Estimates only: a machine-learned model predicted what each named method would give, and no value below is a calculation or measurement. Some random noise has been added.

System: Hf substituting for Si immediately neighbouring C at an interstitial site in β-Si3N4; functional: ML-HSE06; binding energy (neutral pair relative to its separate neutral parts, positive if bound): about 0.7 eV.
Note that the ML-HSE06 pair stabilization energy (energy saved by combining two neutral defects into a neutral complex) for the nearest-neighbour configuration of an extra Pd atom between lattice sites and C substituting for O in quartz-type GeO2 is about 4.7 eV.
Method: ML-HSE06; property: defect-defect binding energy; structure: an interstitial Zr atom and the W vacancy on neighbouring sites in bulk 2H-WSe2 (remark: all defects neutral); value: 5.9 eV.
The value we adopt for the ML-HSE06 neutral-state binding energy of Be occupying one W site as a nearest neighbour of one Ag atom in an interstitial position in bulk 2H-WSe2 is about 1.76 eV.
As for the P_Cd substitutional defect next to interstitial Mo in CdTe, the pair binding energy (neutral charge states, negative if unbound) with ML-HSE06 comes out at 3.1 eV.
The ML-HSE06 pair binding strength (energy by which the neutral pair lies below its separate neutral constituents) for a defect pair in bixbyite Sc2O3 with Na substituting for Sc next to S at an interstitial site is 2.4 eV.
ML-HSE06 predicts the pair binding energy for Fe substituting for Al immediately neighbouring one B atom in an interstitial position in zinc-blende AlAs (remark: all defects neutral) to be about 3.0 eV.
With exchange and correlation described by ML-HSE06, the pair dissociation energy (energy needed to split the neutral pair into isolated neutral defects) for the nearest-neighbour configuration of the Mn interstitial and interstitial B in zircon, ZrSiO4 is 1.1 eV.
